The following values are all machine-learning estimates of the named functional's results, rather than calculations or measurements. Some random noise has been added.

For a complex of an interstitial chlorine atom and an interstitial chromium atom in rutile germanium(IV) oxide, the ML-predicted HSE E_bind (neutral pair from neutral constituents, positive = bound) is about 3.5 eV.
Going by ML-predicted HSE, the binding energy (positive if they attract) (between neutral defects) for a complex of a vanadium interstitial defect and S replacing O in rutile germanium dioxide (P4<sub>2</sub>/mnm, tetragonal) should be about 0.4 eV.
Note that the ML-predicted HSE binding energy (positive if they attract) (between neutral defects) for Ga on Ti's site next to interstitial Pd in rutile TiO2 (P42/mnm) is 3.4 eV.
The short answer is that the ML-predicted HSE binding energy (positive if they attract) (between neutral defects) for a Se-for-N substitution adjacent to a Si-for-B substitution in hexagonal boron nitride is 2.19 eV.
Turning to the Pt-Te pair (Pt_In–Te_O) in monoclinic IGZO (InGaZnO4) (P2/m, an ordered alloy), the ML-predicted HSE binding energy (positive if they attract) (between neutral defects) amounts to 0.9 eV.
Note on the Re_Zr-Cu_i associate in HfO4Zr (No. 7, an ordered alloy): pairing energy (neutral defects, isolated defects minus complex) with ML-predicted HSE is 3.9 eV.
